Machine-learning estimates, not calculations

Crystal	Symmetry	System	Functional	Remark	Result
monoclinic HfO2	-	extra, interstitial Be atom beside a C atom occupying an O site	estimated HSE06	-	equilibrium binding energy at mid-gap 2.09 eV
4H-SiC	-	Pt on the C sublattice immediately neighbouring one Al atom in place of a host Si atom	ML-HSE06	shallow levels aren't counted	+1/0 thermodynamic level (from VBM) 1.27 eV
theta-Al2O3	-	B_Al-Na_i pair	ML-predicted HSE06	shallow levels aren't counted	depth of the +1/-1 level below the CBM 0.51 eV
diamond-cubic Ge	Fd-3m	H_i-N_i complex	ML-estimated HSE06	-	binding energy at E_F = mid-gap 2.07 eV
w-AlN	-	K on the Al sublattice in the first coordination shell of Ge on the Al sublattice	estimated HSE06	-	binding energy (positive if they attract) (Ge_Al(-1) + K_Al(-2) → Ge_Al–K_Al(-3)) -0.34 eV
cubic ZnS	-	nearest-neighbor pair of a vacancy on the Zn site and a Fe_Zn substitution	surrogate HSE06	shallow levels aren't counted	+1/0 charge-state transition energy above the VBM 0.58 eV
zinc-blende ZnSe	-	nearest-neighbour configuration of substitutional Mg on the Zn site and Mo occupying one Zn site	estimated HSE06	-	binding energy (positive if they attract) (Mg_Zn(0) + Mo_Zn(+1) → Mg_Zn–Mo_Zn(+1)) 0.11 eV
HfZrO4	Pc	Na_i-O_i pair, an ordered alloy	ML-estimated HSE06	shallow levels aren't counted	-1/-3 level, VBM-referenced 5.47 eV
silicon	-	complex of zinc at a silicon site and an iron atom at an interstitial site	surrogate HSE06	-	binding energy (attraction positive) for Zn_Si(0) + Fe_i(+1) → Zn_Si–Fe_i(+1) 1.14 eV
alpha-quartz SiO2	-	Sn at a site normally held by Si and Sc occupying one Si site side by side	ML-HSE06	-	binding energy (positive if they attract) (between neutral defects) 0.2 eV
GeO2	P42/mnm	Ca_Ge–V_Ge complex [-6], rutile	ML-r2SCAN	-	migration barrier 2.49 eV
orthorhombic Si2N2O	-	B substituting for Si next to a F atom occupying a N site	ML-estimated HSE06	-	energy lowering upon pairing, B_Si(-1) + F_N(+2) → B_Si–F_N(+1) 3.68 eV
bixbyite In2O3	-	Be at an In site paired with a Mo_In substitution	surrogate HSE06	-	binding energy (positive if they attract) (between neutral defects) 2.21 eV
α-SnO	-	1NN complex of Sc at a site normally held by Sn with interstitial H	surrogate HSE06	-	binding energy associated with Sc_Sn(-1) + H_i(+1) → Sc_Sn–H_i(0) 0.59 eV
BAs	-	interstitial Mn atoms with charge +2, zinc-blende	ML-HSE06	-	activation energy for migration 1.84 eV
wurtzite GaN	P63mc	nearest-neighbor pair of an O atom at an interstitial site and Zn substituting for Ga	ML-estimated HSE06	shallow levels aren't counted	ε(-1/-3) referenced to the valence band edge 3.16 eV
rutile SnO2	-	Si_Sn-K_i complex	ML-HSE06	shallow levels aren't counted	+2/+1 level, VBM-referenced 0.22 eV
crystalline InGaZnO4, with Ga and Zn ordered in rows	-	Be_In substitution next to substitutional rhenium on the gallium sublattice	ML-HSE06	-	energy released by the reaction Be_In(-1) + Re_Ga(+1) → Be_In–Re_Ga(0) 0.54 eV
monoclinic ZrO2	-	nearest-neighbor pair of a Li interstitial and K in place of one Zr atom	estimated HSE06	-	complex binding energy for total charge +2 0.25 eV
NiSi2	-	K on Ni moving with a neighbouring V_Ni, fluorite-type	ML-estimated r2SCAN	-	rate-limiting migration barrier 2.98 eV
rock-salt MgO	-	nearest-neighbour configuration of the Ba-on-Mg substitution and a single Lu atom replacing Mg	ML-estimated HSE06	-	charge-neutral pair binding energy 0.15 eV
zinc-blende AlAs	-	Sb_int in charge state +1	surrogate r2SCAN	-	hopping barrier for long-range diffusion 0.98 eV
β-Ga2O3	-	nearest-neighbor pair of substitutional molybdenum on the gallium sublattice and a barium atom occupying a gallium site	ML-HSE06	-	fixed-charge binding energy for Ba_Ga(-1) + Mo_Ga(+2) → Ba_Ga–Mo_Ga(+1) 0.89 eV
Si3N4	P63/m	Hf_int carrying total charge +1, β-phase	ML-estimated r2SCAN	-	migration enthalpy 0.96 eV
zinc-blende GaP	F-43m	Be_Ga substitutional defect immediately neighbouring one N atom in an interstitial position	ML-HSE06	-	energy gain upon Be_Ga(-1) + N_i(+1) → Be_Ga–N_i(0) 1.1 eV
zinc-blende CdTe	-	nearest-neighbour configuration of one N atom in place of a host Te atom and P at a site normally held by Te	ML-HSE06	shallow levels aren't counted	0/-2 charge-state transition energy above the VBM 0.52 eV
cubic BN	-	nearest-neighbor pair of a H atom at an interstitial site and a La atom occupying a B site	ML-predicted HSE06	shallow levels aren't counted	+1/-1 level below the conduction band minimum 1.48 eV
ordered zinc-blende SiGe	-	migration of the vanadium interstitial, neutral charge state	estimated HSE06	-	migration barrier 1.41 eV
SrTiO3	-	I on the O site paired with a O vacancy in the +3 charge state, tetragonal	surrogate r2SCAN	-	migration barrier 1.28 eV
bixbyite Y2O3	-	Co_i defect and Hf substituting for Y side by side	ML-predicted HSE06	-	binding energy (positive if they attract) (Hf_Y(+1) + Co_i(0) → Hf_Y–Co_i(+1)) 0.18 eV
hexagonal La2O3	-	Sn(i)^+2	ML-HSE06	-	long-range migration barrier 1.19 eV
hafnon, HfSiO4	-	Na_Hf substitutional defect next to a vacant Si site	ML-HSE06	-	binding energy (positive if they attract) (Na_Hf(0) + v_Si(0) → Na_Hf–v_Si(0)) 1.61 eV